Approximate values from a learned model for materials that may not exist (not simulated directly):

ML-r²SCAN+rVV10 predicts that lizardite-1T (Mg3Si2O9H4) has a hole effective mass mh* of 4.4 m0. ML-r2SCAN gives AlAgCs2F6 (#225) a hole effective mass mh* of 8.9 m0. ML-r²SCAN+U+rVV10 predicts that CrMnRb3K5Cl14 (#1) has a hole effective mass mh* of 20.1 m0. ML-r2SCAN gives RuGaO4 (#119) a hole effective mass mh* of 2.02 m0. ML-r2SCAN gives Ti2Y2Sr3O13 (#14) a hole effective mass mh* of 4.1 m0. ML-r2SCAN predicts that ZrK2TeSe2 (#12) has a hole effective mass mh* of 0.69 m0. ML-r2SCAN gives Sr3Al2In7N11 (R3m) a hole effective mass mh* of 1.73 m0. ML-r²SCAN+U gives Mo4O24As5 (#137) a hole effective mass mh* of 10.6 m0.